Estimates for ideal, clean interfaces

estimated r2SCAN+rVV10 predicts that P63/mmc AuSn(0001) on P4/nmm SmSF(001) (remark: this method failed a lab check: work of separation) has an ideal work of separation (W_sep) of 0.9 J m⁻².
estimated r2SCAN+rVV10 gives the RuAl (110)–Sn-terminated CaSnO₃ (010) (orthorhombic perovskite type) interface (remark: this method failed a lab check: a work of adhesion's change between two substrates) a separation work of 2.4 J m⁻².
estimated r2SCAN+rVV10 predicts that I4/mmm In(110) on R-3m BaGeF6(11-20) (remark: this method failed a lab check: work of separation) has an ideal work of separation (W_sep) of 0.3 J m⁻².
estimated r2SCAN+rVV10 predicts that rhombohedral LiPb (11-20) on cubic Ag (100) has an ideal work of separation (W_sep) of 1.5 J m⁻².
estimated r2SCAN+rVV10 predicts that Pm-3m LuPd(110) on C2/m Al2O3(100) (remark: this method failed a lab check: work of separation) has an ideal work of separation (W_sep) of 0.9 J m⁻².